Estimates, from a fitted model

Al<sub>3</sub>B<sub>4</sub>O<sub>12</sub>Sc (#155) displays an ML-estimated c-axis lattice constant of 8.3 Å.
At ambient conditions the ML-estimated c-axis length of LaPtAl<sub>4</sub>Si<sub>2</sub> (#123) is 11.94 Å.
Lab notebook, p. 12: kappa-phase Hf<sub>9</sub>SiMo<sub>4</sub>, ML-estimated lattice constant c = 6.30 Å
LiCaFeF<sub>5.4</sub>H<sub>0.6</sub> (#163) features an ML-estimated lattice parameter c of 11.74 ångströms.